Estimated by a model fitted to DFT

surrogate hybrid DFT (HSE06) predicts that Ga-site Fe paired with a Na interstitial defect in β-gallia (C2/m) has a pair binding energy (neutral defects, positive if bound) of 1.06 eV.
estimated hybrid DFT (HSE06) gives Ti migration by the interstitial mechanism in HfSiO4 (I41/amd) (zircon-type, charge +3) a migration barrier of 0.58 eV.
ML-predicted hybrid DFT (HSE06) predicts that Hf-site Mn paired with a Mn interstitial defect in HfO2 (hafnium dioxide) (Pca21) (remark: shallow levels aren't counted) has a (3-/4-) level relative to the valence band maximum of 5.29 eV.
estimated hybrid DFT (HSE06) gives Al-site Sr paired with a F interstitial defect in α-aluminium oxide (remark: shallow levels aren't counted) a (0/-) level relative to the valence band maximum of 1.58 eV.
ML-estimated hybrid DFT (HSE06) predicts that C-site Bi paired with the C self-interstitial in 4H-silicon carbide (remark: shallow levels aren't counted) has a (+/0) level relative to the valence band maximum of 1.94 eV.
ML-hybrid DFT (HSE06) gives Mo-site In paired with a K interstitial defect in molybdenite (molybdenum(IV) sulfide) (P63/mmc) a pair binding energy (E_F = E_v + E_g/2, positive if bound) of 0.82 eV.
ML-estimated hybrid DFT (HSE06) predicts that Sc-site Al paired with Sc-site Be in cubic scandium(III) oxide (remark: shallow levels aren't counted) has a (2+/+) level's depth below the conduction band minimum of 5.14 eV.
ML-hybrid DFT (HSE06) gives Si-site Ba paired with Si-site Ti in beta-silicon nitride (P63/m) (remark: shallow levels aren't counted) a (-/2-) level relative to the valence band maximum of 2.38 eV.
ML-hybrid DFT (HSE06) gives Zr-site Be paired with Zr-site Sn in monoclinic zirconium oxide (P21/c) a pair binding energy (Be_Zr′′ + Sn_Zr× -> (Be_Zr-Sn_Zr)′′, positive if bound) of 0.25 eV.
ML-DFT (r2SCAN) gives Al_i diffusion in zinc blende gallium(III) arsenide (charge state -1) a migration barrier of 1.12 eV.
ML-estimated DFT (r2SCAN) gives diffusion of In-site Ni via In vacancies in bixbyite indium sesquioxide (charge state -2) a migration barrier of 2.17 eV.
surrogate hybrid DFT (HSE06) predicts that interstitial Cu next to interstitial O in diamond cubic Si (Fd-3m) (remark: shallow levels aren't counted) has a (+/0) level's depth below the conduction band minimum of 0.07 eV.